Calculated results with some random noise added

Within approximate HSE, the complex formed by Al on the Zn site and a Ga antisite on the Zn site in GaInO₄Zn (space group P2/m, #10) (an ordered alloy) is found to have a pairing energy for EF at the VBM (positive means attraction) of -0.54 eV. The complex formed by P on the C site and N at an interstitial site in 4H-CSi (space group P6₃mc, #186) was studied in approximate HSE (remark: N_i can rearrange into a lower defect), where its pairing energy for P_C (q = +1) + Nᵢ (q = +1) -> (P_C-Nᵢ) (q = +2) (positive means attraction) equals -0.67 eV. The complex formed by Se on the As site and a Ga-site vacancy in zincblende AsGa (space group F-43m, #216) was studied in approximate HSE (remark: v_Ga can rearrange into a lower defect), where its pairing energy for Se_As (q = +1) + V_Ga (q = -2) -> (Se_As-V_Ga) (q = -1) (positive means attraction) equals 1.87 eV. Within approximate HSE, O on P's site next to Se on P's site in zinc-blende InP (space group F-43m) is found to have a pairing energy for O_P (q = +1) + Se_P (q = +1) -> (O_P-Se_P) (q = +2) (positive means attraction) of -0.14 eV.